Typical value at room temperature, ML-estimated formation energy of K4UO5: -2.60 eV/at.